| Compound | Theory | Remark | Electron barrier [eV] |
|---|---|---|---|
| monolayer platinum disulfide supported on cobalt(10-10) | ML-r2SCAN+rVV10 with HSE06 band edges | this method failed a lab check | 1.3 |
| monolayer Bi2Te3 on RuO2(110) | ML-r2SCAN+rVV10 with HSE06 band edges | this method failed a lab check | -0.1 |
| monolayer bismuth oxybromide supported on copper(110) | ML-r2SCAN+rVV10 with HSE06 band edges | this method failed a lab check | -0.6 |
| monolayer PdSe2 on Al(111) | ML-r2SCAN+rVV10 with HSE06 band edges | this method failed a lab check | 0.9 |
| monolayer antimonene on Ir(111) | ML-r2SCAN+rVV10 with HSE06 band edges | this method failed a lab check | 1.0 |
| monolayer titanium trisulfide supported on Ti2CCl2 | ML-r2SCAN+rVV10 with HSE06 band edges | this method failed a lab check | 0.3 |
| monolayer bismuth oxyiodide supported on titanium diselenide | ML-r2SCAN+rVV10 with HSE06 band edges | this method failed a lab check | 0.6 |
| monolayer h-BN supported on titanium(10-11) | ML-r2SCAN+rVV10 with HSE06 band edges | this method failed a lab check | 1.9 |
| monolayer gallium(II) sulfide supported on tungsten disilicide (110) | ML-r2SCAN+rVV10 with HSE06 band edges | this method failed a lab check | 0.6 |
| monolayer SnS on HfSiS | ML-r2SCAN+rVV10 with HSE06 band edges | this method failed a lab check | 1.6 |
| monolayer zirconium diselenide supported on Ti2CCl2 | ML-r2SCAN+rVV10 with HSE06 band edges | this method failed a lab check | 0.2 |
| monolayer α-In2Se3 (octahedral In down) on Ir(111) | ML-r2SCAN+rVV10 with HSE06 band edges | this method failed a lab check | -0.3 |
| monolayer indium monoselenide supported on thallium(0001) | ML-r2SCAN+rVV10 with HSE06 band edges | this method failed a lab check | 0.0 |
| monolayer HfS2 on Sn(100) | ML-r2SCAN+rVV10 with HSE06 band edges | this method failed a lab check | 0.3 |
| monolayer hafnium diselenide supported on yttrium(10-10) | ML-r2SCAN+rVV10 with HSE06 band edges | this method failed a lab check | 0.2 |
| monolayer bismuth telluride supported on tantalum(100) | ML-r2SCAN+rVV10 with HSE06 band edges | this method failed a lab check | -0.5 |